ML estimates for possibly hypothetical materials

formula & symmetry & functional & remark & result \\
\hline
Cu$_3$Au(111) bonded to baddeleyite-type ZrO$_2$(−111) & - & ML-r2SCAN+rVV10 with HSE06 band edges & - & n-type barrier height 1.6 eV \\
KSb$_{0.5}$Ta$_{0.5}$O$_3$/LaScO$_3$ interface (substrate: KTa$_{0.75}$Sb$_{0.25}$O$_3$(001)) & - & an ML model of a dielectric-dependent hybrid with spin–orbit coupling & this method failed a lab check & E$_c$(second layer) - E$_c$(first layer) 1.7 eV \\
MgCa$_2$Sr$_3$As$_3$H$_3$ & P-1, triclinic & ML-r²SCAN & - & conduction-band effective mass 0.8 m0 \\
MgBa$_2$Te$_3$ & P-3m1, trigonal & ML-r2SCAN+rVV10 & without LO-TO splitting & highest Γ-point phonon frequency 200 1/cm \\